Machine-learning estimates, not calculations

Formula  Symmetry  Case  Theory  Migration barrier [eV]
hexagonal SiC  P6_3mc, hexagonal  chromium–vacancy pair moving on the carbon sublattice, 4H, 1- charge state  ML-predicted r2SCAN  4.23
CdTe  F-43m  Ti migration by the interstitial mechanism, zinc-blende, charge +4  ML-r2SCAN  1.36
cubic GaAs  F-43m, cubic  Y_i diffusion, zinc-blende, 3+ charge state  estimated r2SCAN  1.64
monoclinic Al2O3  C2/m, monoclinic  C_i diffusion, θ-phase, neutral charge state  ML-predicted r2SCAN  1.53